Estimates, from a fitted model

# ML-estimated bulk modulus [GPa]; ML-estimated thermal conductivity [W/(m K)]; ML-estimated formation enthalpy per atom [eV/atom]; ML-estimated volume per atom [Å³/atom]
Nd0.1Lu0.9 = 46.8 11.1 -0.11 29.7
FeMg = 72 24.6 0.06 16.09
VNaPH4O7 = 45.3 1.58 -1.87 9.83
Cu2Gd2Sr2CaO8 = 112 2.70 -2.78 13.49
WHg2MgO6 = 122 1.85 -1.71 12.54
Ge0.8V3.2 = 177 15.7 -0.31 13.62
Nb2N3 = 313 13.0 -1.05 10.44
Sr3P2Se8 = 34.2 0.96 -1.22 27.4
ZrSiO = 183 21.5 -2.10 13.57
Li3La3BrF15 = 63 1.62 -3.55 13.28
ScSe2Bi2 = 44.7 3.47 -0.87 27.8
Fe2.55Co0.45P2O8 = 103 2.97 -2.12 11.29
Bi2Mn2Mg = 37.9 3.05 -0.12 26.0
Er4As6O21 = 132 6.3 -2.43 12.72
Rh19Ge12 = 200 6.7 -0.53 14.11
Rb6Sb4Pd11S20 = 27.8 1.43 -0.65 24.3
Fe0.5Os0.5As2 = 144 9.2 -0.27 16.06
Fd-3m NaCdPd2F7 = 66 1.60 -2.02 13.72
YbPdAl = 90 27.4 -0.83 19.77
Ni2CdAgF7 = 83 1.76 -2.07 12.62
Cs0.25K0.75O1.87 = 22.7 1.11 -0.99 19.78
ZrTlFe2 = 122 9.2 -0.16 16.37
Lu2Ti2Se7 = 52 0.90 -1.54 23.1
CaK2C2S6 = 18.5 1.27 -0.93 24.3
Ce4Al3 = 46.2 1.34 -0.43 27.1
I4/mmm YO2Si2 = 109 16.7 -2.15 15.48
Pm-3m LuB6 = 174 42.4 -0.41 9.53
RbTmGe3B2O11 = 89 2.34 -2.52 13.19
R-3m ScLiSe2 = 47.6 2.66 -1.80 20.8
ZnGeO3 = 195 7.2 -1.94 10.09
HoMo2 = 150 23.9 -0.01 19.46
Sr0.15Pb0.85O = 28.4 1.54 -1.43 19.74